Q: What does ML-r2SCAN meta-GGA give for amorphous SiO₂/HfO₂ with a mixed-oxide dipole layer (75% Mg, 25% Ta) (remark: a learned potential made the glass; this method failed a lab check; the HfO2 is largely crystalline)?
A: The Vth change is -0.26 V.

Task: estimate the ML-r2SCAN meta-GGA result for amorphous SiO2/HfO2 with an oxide layer of 75% Tc and 25% Al (remark: a learned potential made the glass; this method failed a lab check; the HfO2 is largely crystalline).
Answer: Vth change -0.10 V

Q: What does ML-r2SCAN meta-GGA give for amorphous SiO2/HfO2 with an oxide layer of 75% Sr and 25% Pr (remark: a learned potential made the glass; this method failed a lab check; the HfO2 is largely crystalline)?
A: The Vth change is -1.05 V.

Q: What does ML-r2SCAN meta-GGA give for amorphous SiO₂/HfO₂ with a mixed-oxide dipole layer (75% Rb, 25% Sr) (remark: a learned potential made the glass; this method failed a lab check; the HfO2 is largely crystalline)?
A: The Vth change is -2.01 V.